Using terbium bromide (TbBr$_2$)? Its ML-estimated melting temperature T_m is 1022 kelvin.